Surrogate-model predictions

Calculations on YSi₂(112̄0) (P6/mmm) on top of KErS₂(0001) (R3̄m) with ML-r2SCAN+rVV10 (remark: this method failed a lab check: work of separation) yield a work of separation of 0.37 J/m2.

With ML-r2SCAN+rVV10, we obtain for Ti₂InN(0001) (P6₃/mmc) on top of NbTe₄(111) (P4/mcc) a work of separation of 2.88 J/m2.

With ML-r2SCAN+rVV10, we obtain for P21/c Pd7Se2(001) on P63/mmc Zr3Al3C5(0001) a work of separation of 3.41 J/m2.

Calculations on CaMg₂As₂(101̄1) (P3̄m1) on top of Sr₂Sn(001) (Pnma) with ML-r2SCAN+rVV10 yield a work of separation of 0.75 J/m2.

With ML-r2SCAN+rVV10, we obtain for NbN(101̄0) (P6̄m2) on top of ThN(100) (Fm3̄m) a work of separation of 2.64 J/m2.

Calculations on PrBr₃(101̄1) (P6₃/m) on top of BiOI(001) (P4/nmm) with ML-r2SCAN+rVV10 yield a work of separation of 0.19 J/m2.

With ML-r2SCAN+rVV10, we obtain for I-42d AgAlS2(101) on F-43m GaP(110) a work of separation of 0.68 J/m2.

With ML-r2SCAN+rVV10, we obtain for I4/mcm CoSn2(100) on Fm-3m Li2O(111) (remark: this method failed a lab check: work of separation) a work of separation of 0.46 J/m2.

With ML-r2SCAN+rVV10, we obtain for AlAsO₄(011̄2) (P3₁21) on top of KI(110) (Fm3̄m) a work of separation of 0.39 J/m2.

With ML-r2SCAN+rVV10, we obtain for Ti₂AlC(0001) (P6₃/mmc) on top of KI(100) (Fm3̄m) (remark: this method failed a lab check: work of separation) a work of separation of 0.55 J/m2.

Calculations on NiSi(001) (Pnma) on top of Ta(110) (Im3̄m) with ML-r2SCAN+rVV10 yield a work of separation of 4.28 J/m2.

With ML-r2SCAN+rVV10, we obtain for C2/m NbSb2(20-1) on R-3 BaSnF6(10-10) (remark: this method failed a lab check: work of separation) a work of separation of 0.31 J/m2.